# Output of a DFT surrogate (not first-principles results)

* MnZrI6 [P-31c]: ML-r2SCAN+U+rVV10 shifted to the HSE06 gap ordinary refractive index at 589 nm 2.6
* Cl6CuK2Mn [I4/m, tetragonal]: ML-r2SCAN+U shifted to the HSE06 gap ordinary refractive index at 589 nm 2.1
* BiCl5Rb2 [I4mm, tetragonal]: ML-r2SCAN+rVV10 shifted to the HSE06 gap ordinary refractive index at 589 nm 1.9
* BiCl6FrMn [P312, trigonal]: ML-r2SCAN+U+rVV10 shifted to the HSE06 gap ordinary refractive index at 589 nm 1.8
* AlO6SSb [P42nm, tetragonal]: ML-r2SCAN+U shifted to the HSE06 gap ordinary refractive index at 589 nm 2.0
* RhF3 [R-3c]: ML-r2SCAN shifted to the HSE06 gap ordinary refractive index at 589 nm 2.2
* Br3OV [P-421m, tetragonal]: ML-r2SCAN+rVV10 shifted to the HSE06 gap ordinary refractive index at 589 nm 2.6
* Ba2NbO16SbTa4 [P3, trigonal]: ML-r2SCAN shifted to the HSE06 gap ordinary refractive index at 589 nm 2.1
* Ta4Ti2RuO13F6 [I4122]: ML-r2SCAN+rVV10 shifted to the HSE06 gap ordinary refractive index at 589 nm 2.2
* F31Sr7Ta6 [R3, rhombohedral]: ML-r2SCAN shifted to the HSE06 gap ordinary refractive index at 589 nm 1.7
* As [P3121, trigonal]: ML-r2SCAN+rVV10 shifted to the HSE06 gap ordinary refractive index at 589 nm 4.6
* CaO6Ta2 [P4/mmm, tetragonal]: ML-r2SCAN shifted to the HSE06 gap ordinary refractive index at 589 nm 2.1